Surrogate-model predictions

Pm-3m CoGa(110) on P-3m1 Ba3MgNb2O9(10-12) | estimated r²SCAN+rVV10 (remark: this method failed a lab check: work of separation) | ideal work of separation (W_sep): 1.15 J/m²